Surrogate-model predictions

At the ML-r2SCAN+rVV10 level, Pbam Ti9Se2(010) on a Fm-3m TaN(100) substrate shows an interface separation energy of 2.36 J m⁻². According to ML-r2SCAN+rVV10, Pm-3m PrMg(111) on R-3 La4Ti3O12(01-12) (remark: this method failed a lab check: work of separation) has an interface separation energy of 2.18 J m⁻². At the ML-r2SCAN+rVV10 level, Fd-3m LuRh2(110) on Pm-3m TiRu(111) shows an interface separation energy of 4.6 J m⁻². According to ML-r2SCAN+rVV10, P6/mmm ThIr5(10-10) on a P63/mmc MgMoN2(10-10) substrate (remark: this method failed a lab check: work of separation) has an interface separation energy of 2.59 J m⁻². At the ML-r2SCAN+rVV10 level, I41md NbP(001) on a P63/mmc Pt2Si3(0001) substrate shows an interface separation energy of 4.16 J m⁻². According to ML-r2SCAN+rVV10, Fd-3m PrPt2(110) on Pna21 MgSiN2(010) (remark: this method failed a lab check: work of separation) has an interface separation energy of 2.08 J m⁻². At the ML-r2SCAN+rVV10 level, P4/mmm MnPd(001) on a Pbam PbZrO3(001) substrate (remark: this method failed a lab check: work of separation) shows an interface separation energy of 1.64 J m⁻². According to ML-r2SCAN+rVV10, Immm RbO(011) on a Fm-3m ZrO2(110) substrate has an interface separation energy of 0.49 J m⁻². At the ML-r2SCAN+rVV10 level, I-42d ZnGeAs2(110) on a Fd-3m Co3O4(110) substrate shows an interface separation energy of 1.72 J m⁻². According to ML-r2SCAN+rVV10, Pbcn W2C(111) on a P42/mnm TaO2(110) substrate has an interface separation energy of 2.58 J m⁻². At the ML-r2SCAN+rVV10 level, P63mc BeO(11-20) on F-43m InP(111)A shows an interface separation energy of 0.41 J m⁻². At the ML-r2SCAN+rVV10 level, Fm-3m PmPo(100) on a Pmmn CuTe(001) substrate shows an interface separation energy of 0.8 J m⁻².